Estimates, from a fitted model

Columns: ML-estimated bandgap [electronvolts]; ML-estimated characteristic Debye temperature [K]; ML-estimated thermal conductivity [W/(m K)]; ML-estimated energy of formation [eV/atom]
Ba0.98Sr0.02Te = 3.3, 171, 3.62, -2.02
K$_{3}$Nb$_{2}$AsTe$_{11}$ = 0.8, 148, 0.67, -0.54
Eu$_{0.9}$Ba$_{0.1}$O = 1.2, 333, 1.87, -3.13
Ba$_{2}$SmGaS$_{5}$ = 3.0, 259, 0.95, -2.04
In$_{1.3}$Cu$_{0.7}$Se$_{2.7}$ = 0.9, 198, 2.49, -0.54
Ba$_{0.07}$Sr$_{0.93}$TiO$_{3}$ = 3.3, 505, 7.2, -3.47
Sr$_{4}$WN$_{4}$Cl$_{2}$ = 2.9, 257, 1.95, -1.57
NH$_{4}$Fe$_{0.6}$Co$_{0.4}$F$_{3}$ = 3.8, 401, 1.93, -1.43
La2SO1.82Te0.18 = 3.7, 329, 3.99, -3.49
CuGaS$_{0.16}$Se$_{1.84}$ = 1.7, 270, 3.20, -0.59
Tl$_{4}$Pb$_{0.3}$Mn$_{0.7}$I$_{6}$ (space group P4/mnc) = 2.4, 101, 0.320, -0.67
Ca$_{4}$Bi$_{5.82}$Lu$_{0.18}$O$_{13}$ = 3.0, 270, 1.46, -2.04
Mg$_{0.38}$Zn$_{0.62}$O (space group P6$_{3}$mc) = 4.1, 483, 19.5, -2.29
Li$_{2}$NiSn$_{3}$S$_{2.08}$O$_{5.92}$ (space group Fd$\bar{3}$m) = 2.3, 396, 2.29, -1.64
Bi$_{2}$SeP$_{2}$O$_{11}$ = 3.9, 331, 1.45, -1.74
CsSn0.07Ge0.93Br3 = 2.4, 142, 0.442, -1.28
Cu$_{0.32}$Bi$_{1.96}$As$_{0.04}$Se$_{3}$ = 0.67, 160, 0.65, -0.32
Ca$_{2}$PdN$_{2}$ = 1.0, 385, 5.8, -0.79
AsBeGeSb = 0.9, 346, 14.5, -0.09
Cu$_{0.06}$Cd$_{0.94}$S = 2.3, 220, 4.12, -0.72
Tm$_{4}$Ge$_{2}$S$_{3}$O$_{7}$ = 3.3, 377, 2.30, -2.86
Tl$_{2}$PbO$_{3}$ = 1.8, 152, 1.15, -0.87
Al$_{0.03}$In$_{0.97}$CuSe$_{2}$ = 1.0, 224, 3.97, -0.53
Mn$_{0.1}$Fe$_{1.9}$H$_{6}$S$_{3}$O$_{12}$ = 3.5, 401, 2.14, -1.34